Surrogate-model predictions

Formula  Theory  Remark  Work of separation [J/m²]
Fd-3m ScNi2(100) on P63/mmc NiAs(10-10)  ML-r2SCAN+rVV10  -  3.57
Tl(0001) on MgTiO3(10−14) (ilmenite structure)  ML-r2SCAN+rVV10  this method failed a lab check: a work of adhesion's change between two substrates  0.51